Properties predicted by machine learning for known or invented materials.

| Crystal | Symmetry | Theory | Compression modulus [GPa] |
|---|---|---|---|
| triclinic PdIn$_{2}$GeS$_{4}$ | No. 1 | ML-DFT-r2SCAN | 48.3 |
| monoclinic K$_{3}$IrO$_{4}$(OH)$_{2}$·H$_{2}$O | No. 14 | ML-DFT-r2SCAN | 28.4 |
| Sr6Mg23Zn | Fm-3m | ML-DFT-r2SCAN | 30.2 |
| orthorhombic Sr$_{7}$AlGa$_{2}$Cu$_{2}$Ag$_{2}$ | No. 44 | ML-DFT-r2SCAN | 29.2 |